Machine-learning estimates, not calculations

{"compound": "3C-SiC", "space_group": "#216", "system": "V_{C}-mediated Fe_{C} diffusion, -2 charge state", "method": "ML-predicted r2SCAN", "migration barrier [eV]": 4.44}
{"compound": "diamond cubic Si", "space_group": "#227", "system": "substitutional vanadium dopant adjacent to interstitial chlorine", "method": "ML-HSE06", "binding energy (energy released on pairing) for (vanadium_{Si}–Cl_{i})^•• formed from vanadium_{Si}^• + Cl_{i}^• [eV]": 0.39}
{"compound": "zinc-blende CdTe", "system": "tellurium-site phosphorus adjacent to cadmium-site scandium", "method": "estimated HSE06", "binding energy (energy released on pairing) for EF = Ev + Eg/2 [eV]": 0.5}
{"compound": "ZB GaAs", "system": "interstitial hydrogen adjacent to interstitial lithium", "method": "ML-HSE06", "binding energy (energy released on pairing) for (H_{i}–Li_{i})^× formed from H_{i}′ + Li_{i}^• [eV]": 0.8}
{"compound": "sapphire (Al2O3)", "system": "aluminum-site iron adjacent to aluminum-site magnesium", "method": "surrogate HSE06", "binding energy (energy released on pairing) for neutral pair from neutral constituents [eV]": 1.1}
{"compound": "monoclinic ZrHfO4", "space_group": "#7", "system": "hafnium-site aluminum adjacent to interstitial chromium, alloy in an ordered configuration", "method": "surrogate HSE06", "binding energy (energy released on pairing) for Fermi level at the host's own trapped hole's level [eV]": 1.68}
{"compound": "CuAu-I ordered InGaAs2", "space_group": "P-4m2", "system": "As on In's site next to interstitial Li, an ordered alloy", "method": "estimated HSE06", "binding energy (energy released on pairing) for neutral pair from neutral constituents [eV]": 0.37}
{"compound": "polar orthorhombic HfO2", "space_group": "#29", "system": "interstitial chromium adjacent to interstitial chromium", "method": "estimated HSE06", "remark": "shallow levels aren't counted", "charge-state transition level (6+/4+) referenced to the VBM [eV]": 1.62}
{"compound": "m-ZrO2", "system": "oxygen-site arsenic adjacent to zirconium-site niobium", "method": "ML-estimated HSE06", "binding energy (energy released on pairing) for (As_{O}–Nb_{Zr})′′ formed from As_{O}′ + Nb_{Zr}′ [eV]": 0.25}
{"compound": "h-BN", "system": "boron-site molybdenum adjacent to boron-site antimony", "method": "surrogate HSE06", "binding energy (energy released on pairing) for (Mo_{B}–Sb_{B})^••• formed from Mo_{B}^• + Sb_{B}^•• [eV]": -1.15}
{"compound": "α-quartz SiO2", "space_group": "#154", "system": "silicon-site cadmium adjacent to interstitial copper", "method": "ML-HSE06", "binding energy (energy released on pairing) for (Cd_{Si}–Cu_{i})^• formed from Cd_{Si}^× + Cu_{i}^• [eV]": 3.07}
{"compound": "sphalerite ZnTe", "system": "zinc-site arsenic adjacent to tellurium-site nitrogen", "method": "estimated HSE06", "binding energy (energy released on pairing) for n-type limit, EF = Ec [eV]": -0.05}